Estimated by a model fitted to DFT

We ran ML-predicted r2SCAN on vacancy-mediated fluorine diffusion in W [Im-3m] (bcc, on W's site, paired with a vacancy of W) and found that its activation energy for migration is 1.61 eV.
When Ga on interstitial sites [+1] in rutile GeO2 is calculated with estimated r2SCAN, the energy barrier for diffusion (excluding formation) is 0.51 eV.
When Mn at an interstitial site next to C occupying one N site in hexagonal BN is calculated with surrogate HSE06 (remark: shallow levels aren't counted), the E(0/-1) − E_VBM is 5.5 eV.
We ran ML-estimated HSE06 on the +1 state of F on interstitial sites in GaAs [F-43m] (zinc-blende) and found that its migration enthalpy is 1.76 eV.